Machine-learning estimates for materials that may not exist (not first-principles results):

Ag4As50Se46 glass was studied in ML-r²SCAN+rVV10 (remark: a learned potential made the glass), where its formation energy per atom equals 0.02 eV atom⁻¹.
58.2SnO2·22.7Al2O3·16.3In2O3·2.8Ga2O3 glass was studied in ML-r²SCAN+rVV10 (remark: a learned potential made the glass), where its Young's modulus equals 132 GPa.
amorphous Si53Al24Ta23 oxide was studied in ML-DFT-HSE06 (remark: a learned potential made the glass), where its estimated band gap E_g including band-tail states equals 4.96 eV.
Within ML-r²SCAN+rVV10 with HSE06 band edges, Cu(111) on Y2SiO5(−111) is found to have a Schottky barrier to the conduction band of 3.05 eV.
Within ML-r²SCAN+rVV10 with HSE06 band edges, tetragonal NbTe4(100) on c-BN(110) (remark: this method failed a lab check) is found to have a Schottky barrier to the conduction band of 3.00 eV.
In0.9375Al0.0625As0.75P0.25/AlAs0.375Sb0.625 on InAs(001) was studied in ML-HSE06 + spin-orbit coupling (remark: this method failed a lab check), where its VBO (first layer − the second layer) equals -0.15 eV.
Within ML-r²SCAN+rVV10, 61B2O3·39K2O glass (remark: a learned potential made the glass) is found to have a formation energy per atom of -2.48 eV atom⁻¹.
GdCd3SiTe6 [R3] was studied in ML-r²SCAN+rVV10, where its effective mass of holes equals 1.30 mₑ.
70.9MgO·16.3Al2O3·12.8SiO2 glass was studied in ML-DFT-HSE06 (remark: a learned potential made the glass), where its estimated band gap E_g including band-tail states equals 4.76 eV.
Within ML-r²SCAN+rVV10, triclinic CdAlGaTeSe3 [P1, triclinic] is found to have an E_form of -0.73 eV atom⁻¹.
the a-ZrO2/Sc3Hf interface was studied in ML-DFT-r2SCAN (remark: a learned potential made the glass), where its work of adhesion W_ad for rigid separation equals 4.93 J/m2.
MgInF3 [P-42m] was studied in ML-DFT-r2SCAN, where its elastic shear modulus equals 22.1 GPa.
Within ML-DFT-HSE06, a vacancy on the Te sublattice (V(Te)) in orthorhombic Bi6Te3H20C32S19 [Pmmn, orthorhombic] (remark: further charges may be stable) is found to have a charge-state transition level (+/0) referenced to the VBM of 0.41 eV.
triclinic V2B2Pt2WS12 [P-1, triclinic] was studied in ML-DFT-r2SCAN, where its ion-clamped dielectric constant (r²SCAN) equals 9.8.
a tetragonal NiPdTe(103) slab [P4/nmm, tetragonal] was studied in ML-RPBE, where its ΔE_C (RPBE) equals 3.37 eV.
Within ML-r²SCAN+rVV10 with HSE06 band edges, Al3Sc(111) on rutile-type GeO2(100) is found to have a Schottky barrier to the conduction band of -0.06 eV.
Within ML-DFT-r2SCAN, the (100) facet of orthorhombic Ag2O(SeO4) [Pnnm, orthorhombic] is found to have an E_vac − E_VBM of 6.90 eV.
Within ML-DFT-HSE06, the (20-1) surface of Tl2Ag2Zr3Se8 [C2/m] (from the bulk band edges) is found to have an E_vac − E_VBM of 4.81 eV.
1L-antimonene on a Bi(0001) electrode was studied in ML-r²SCAN+rVV10, where its work of adhesion W_adh for rigid separation equals 0.31 J/m2.
monoclinic Mg2WMoC3 [Cm, monoclinic] was studied in ML-DFT-r2SCAN, where its estimated E_gap equals 0.00 eV.
Within ML-r²SCAN+rVV10, P63mc CdBr2(0001) [4H polytype] on P42/mnm TiO2(110) (remark: this method failed a lab check) is found to have an interfacial work of separation of 0.23 J/m2.
A dilute Mo solute in Au [Fm-3m] was studied in ML-DFT-r2SCAN, where its ΔH_sol (elemental solute reference) equals 1.35 eV.
Fd-3m PrPt2(110) on P21/c TaON(11-1) was studied in ML-r²SCAN+rVV10 (remark: this method failed a lab check), where its interfacial work of separation equals 2.04 J/m2.
A Mo-for-Ti substitution (Mo(Ti)) in orthorhombic Ga2TiO5 [Pnma, orthorhombic] was studied in ML-DD-RSH-CAM (remark: further charges may be stable), where its charge-state transition level (+/0) referenced to the VBM equals 4.12 eV.